Estimated by a model fitted to DFT

When the Sb_Zn–Si_Ga pair in IGZO in #10 (ordered mixed crystal) is calculated with ML-predicted HSE06 (remark: shallow levels aren't counted), the E(4+/2+) - E_VBM is 1.76 eV.

When Ru migration by the interstitial mechanism in HfO2 in Pca21 (polar orthorhombic, charge +4) is calculated with ML-estimated r2SCAN, the migration barrier is 3.06 eV.

When Fe on B's site next to Mo on B's site in BN in F-43m is calculated with estimated HSE06 (remark: shallow levels aren't counted), the E(0/−) - E_VBM is 4.24 eV.

When Sb migration by the interstitial mechanism in ZrO2 in P21/c (monoclinic, charge +1) is calculated with ML-r2SCAN, the migration barrier is 2.21 eV.